monoclinic Ti4InAg3Br20 (space group C2/c, monoclinic); ML-hybrid DFT (HSE06); electronic permittivity: 4.66
LaIn2Rh3O9 (space group Cc); ML-HSE06, on the structure from r2SCAN+U+rVV10; electronic permittivity: 6.45
monoclinic Hg3B2Te6 (space group C2, monoclinic); ML-DFT (r2SCAN); electronic permittivity by r2SCAN: 11.0
cubic K2O (space group Fm-3m, cubic); ML-DFT (r2SCAN); electronic permittivity by r2SCAN: 2.90
orthorhombic BaRaSr2O6 (space group Pnma, orthorhombic); ML-DFT (r2SCAN); electronic permittivity: 3.55
monoclinic Ac4Ti3O12 (space group P2/m, monoclinic); ML-hybrid DFT (HSE06); electronic permittivity: 4.64
monoclinic GdAlO3 (space group P21/m, monoclinic); ML-hybrid DFT (HSE06); electronic permittivity: 3.29
orthorhombic ordered AlGe0.5Si0.5AsO6 (space group Cmm2, orthorhombic); ML-DFT (r2SCAN); electronic permittivity by r2SCAN: 3.72
Cd3ZnTe4 (space group P3m1); ML-DFT (r2SCAN); electronic permittivity by r2SCAN: 7.43
Li8Zn14In7BiS30 (space group R3m); ML-DFT (r2SCAN); electronic permittivity: 5.67
orthorhombic Ba9Pb16Zr6Ti2O25Se2S14 (space group Fmm2, orthorhombic); ML-DFT (r2SCAN); electronic permittivity: 6.84
orthorhombic RuZr4O9 (space group Pccn, orthorhombic); ML-hybrid DFT (HSE06); electronic permittivity: 5.19